At the ML-RPBE level, the (10-10) surface of Al3 C4 V2 (No. 194) shows an adsorption energy of H by RPBE of -0.54 eV.

At the ML-r2SCAN level, a-SiO2/a-HfO2 (oxide layer: 50% Ba + 50% Sr) (remark: a learned potential made the glass; this method failed a lab check; the HfO2 is largely crystalline) shows a threshold shift of -1.289 V.

At the ML-r²SCAN on a learned potential's paths level, Pb migration by the vacancy mechanism in Pb2Ta2O7 (Cmc21) (charge: 1, path: the easiest) shows a migration barrier of 2.47 eV.

According to ML-r²SCAN+rVV10, amorphous Sb25Te41Se34 (at.%) (remark: a learned potential made the glass) has a density of 5.51 g/cm³.

At the ML-r2SCAN level, a-SiO2/a-HfO2 (oxide layer: 75% Pb + 25% Zr) (remark: a learned potential made the glass; this method failed a lab check; the HfO2 is largely crystalline) shows a threshold shift of -0.726 V.

At the ML-r2SCAN level, a neutral Ba vacancy in Ba4Re14O23 (Cmmm) (Ba-rich) shows a defect formation energy of 5.58 eV.

At the ML model of a dielectric-dependent hybrid+SOC level, SrSnO3/SrZrO3 on BaTiO3(001) (remark: this method failed a lab check) shows an electron barrier from the first layer into the second of 1.67 eV.

At the ML-r²SCAN+rVV10 level, single-layer α-In2Se3 (tetrahedral In down) on a Mo(100) electrode shows a unrelaxed work of separation of 5.44 J/m².

According to ML-r2SCAN, Al1 Mg1 S7 Y3 (No. 173) has an electronic permittivity of 5.97.

At the ML-r2SCAN level, Mg2 O6 Sc1 Sm1 (No. 146) (temp. 300 K) shows an isotopically pure lattice thermal conductivity of 5.5 W/(m K).

At the ML-HSE06 level, Zn3Ag6Sn3Se6S2O4 (P-1) shows an estimated band gap of 0.90 eV.

At the ML-r²SCAN+rVV10 level, the (120) surface of As2 Gd5 S1 Te2 (No. 87) shows a work function of 3.04 eV.

At the ML-r2SCAN level, the (111) surface of Bi2 O7 Pb1 Pt1 (No. 40) shows an ionization energy of 5.62 eV.

According to ML-r²SCAN+U+rVV10, the (111) surface of U2CoO4 (Fd-3m) has a work function of 3.30 eV.

At the ML-r²SCAN with HSE06 band edges level, a lanthanum-site vacancy in Ag2 La2 O2 S1 Te1 (No. 99) (remark: further charges may be stable) shows a transition level above valence band (0/-1) of 0.00 eV.

According to an ML model of the study of a defect (r²SCAN+rVV10, against HSE06's band edges), hydrogen at an interstitial site in Pr1 Rb1 Se4 (No. 125) (remark: further charges may be stable) has a defect's formation energy in mid-gap, under the growth that favours it of 1.27 eV.

At the ML model of the study of a defect (r²SCAN, against HSE06's band edges, with one trapped carrier's self-interaction removed) level, substitutional chromium on the silicon site in beta-quartz SiO2 (remark: further charges may be stable) shows a defect's formation energy in mid-gap, under the growth that favours it of 1.38 eV.

At the ML-r2SCAN level, MgIr2SbB (Cmcm) shows an energy of formation of -0.30 eV/atom.

According to ML-HSE06, Ir1 N6 Na3 O12 (No. 166) has an electronic permittivity of 2.63.

At the ML-r²SCAN+rVV10 level, As2 Ca3 (No. 164) (temp. 300 K) shows an isotopically pure lattice thermal conductivity of 2.49 W/(m K).

According to ML-r2SCAN, Zr at infinite dilution in A15 W has a heat of solution from its element of 0.54 eV.

According to ML-r²SCAN+rVV10 with HSE06 band edges, the AlGaN2(100) [wurtzite (11-20)]/CaMoO4(001) interface has a valence offset (film less substrate) of 1.82 eV.

At the ML-r²SCAN with HSE06 band edges level, Nb on Zr's site in Zr3SiO8 (I-42m) (remark: further charges may be stable) shows a transition level above valence band (+1/0) of 3.86 eV.

At the ML-r2SCAN level, Ge3 K1 Mn5 (No. 63) shows a mean linear thermal expansion at 300 K of 19.0 ppm/K.